Machine-learning estimates, not calculations

According to ML-predicted hybrid DFT (HSE06), interstitial Au diffusion in tetragonal ZrO$_2$ (space group P4$_2$/nmc, tetragonal) (1+ charge state) has a migration barrier of 1.51 eV. At the estimated DFT (r2SCAN) level, diffusion of the $\mathrm{Mn_{In}}$-$\mathrm{V_{In}}$ complex in zinc blende InP (space group F-43m, cubic) (3- charge state) shows a migration barrier of 1.65 eV. According to ML-DFT (r2SCAN), diffusion of the $\mathrm{Ru_{Si}}$-$\mathrm{V_{Si}}$ complex in 4H-SiC (space group P6$_3$mc, hexagonal) (2- charge state) has a migration barrier of 3.69 eV.